Output of a DFT surrogate for materials that may not exist (not calculations)

We ran ML-r2SCAN meta-GGA on an isolated Ni impurity in Zr (P6₃/mmc) and found that its heat of solution with respect to the pure elemental solute is 0.6 eV.
When C₁₂H₉BrN₂O₂S (P1̄) is calculated with ML-r2SCAN meta-GGA, the static dielectric constant κ is 4.3.
We ran ML-r2SCAN meta-GGA on the Ba-La-Pt-Au compound Ba₃La₂Pt₃₃Au₆ (P1̄) and found that its predicted band-gap energy is 0.0 eV.
When P21/c Pb2O3(100) on I-42d ZnSiAs2(100), fit 4 is calculated with ML-r2SCAN+rVV10 with HSE06 band edges, the VBO (Pb₂O₃ − ZnSiAs₂) is -1.1 eV.
When Au₃Mn/amorphous ZrO₂, interfacial oxygen 2 nm⁻² is calculated with ML-r2SCAN meta-GGA (remark: a learned potential made the glass; this method failed a lab check), the EWF is 5.1 eV.
When V_{Rb} migration in rubidium chromium titanium sulfide Rb₂CrTiS₆ (C2/m) (ion charge: 2, path: the easiest) is calculated with ML-r2SCAN on a learned potential's paths, the migration barrier is 0.6 eV.
We ran ML-r2SCAN meta-GGA on the (011) facet of lanthanum bismuth molybdenum oxide La₆Bi₂Mo₂O₁₅ (P2₁/c) and found that its ionisation energy is 3.2 eV.
When the Sr-Ag-Ga compound Sr₅Ag₂Ga (I4/mcm) is calculated with ML-r2SCAN meta-GGA, the shear modulus μ is 12 GPa.
When the Hg₀.₆₈₇₅Cd₀.₀₆₂₅Mg₀.₂₅S₀.₆₈₇₅Te₀.₃₁₂₅/Zn₀.₅₆₂₅Mg₀.₄₃₇₅Se₀.₈₁₂₅Te₀.₁₈₇₅ interface (substrate: ZnTe(110)) is calculated with ML-HSE06 with spin–orbit coupling (remark: this method failed a lab check), the VBO (Hg₀.₆₈₇₅Cd₀.₀₆₂₅Mg₀.₂₅S₀.₆₈₇₅Te₀.₃₁₂₅ − Zn₀.₅₆₂₅Mg₀.₄₃₇₅Se₀.₈₁₂₅Te₀.₁₈₇₅) is 0.3 eV.
When the Si₀.₅₃₁₂₅Ge₀.₄₀₆₂₅Sn₀.₀₆₂₅/Si₁₋ₓSnₓ (x = 0.09375) interface (substrate: Si(110)) is calculated with ML-HSE06 with spin–orbit coupling (remark: this method failed a lab check), the VBO (Si₀.₅₃₁₂₅Ge₀.₄₀₆₂₅Sn₀.₀₆₂₅ − Si₀.₉₀₆₂₅Sn₀.₀₉₃₇₅) is 0.3 eV.
We ran ML-r2SCAN+rVV10 on the nickel zirconium tin sulfide NiZrSnS₃ (Cmcm) and found that its plasma energy ħω_p is 0.3 eV.
We ran ML-r2SCAN meta-GGA on the Sc-Zr-Co-Cu compound ScZrCoCu (F4̄3m) and found that its shear modulus μ is 52 GPa.
We ran ML-r2SCAN meta-GGA on NbTiMgLiO₆ (010) (Pc) and found that its E_surf is 1.1 J/m2.
We ran ML-r2SCAN meta-GGA on Nb₅Si₃S (101̄2) (P6₃/mcm) and found that its E_surf is 1.9 J/m2.
We ran ML-r2SCAN with HSE06 band edges on As_{S} in AlTlGeS₃ (P2₁/m) (in the growth that favours it most) (remark: further charges may be stable) and found that its defect formation energy with EF halfway between the VBM and CBM is 0.2 eV.
We ran ML-r2SCAN meta-GGA on TaCa₉Ba₃As₃O₃₂ (P1̄) and found that its isotopically pure average lattice thermal conductivity at 300 K (r2SCAN, BTE) is 1.7 W/m-K.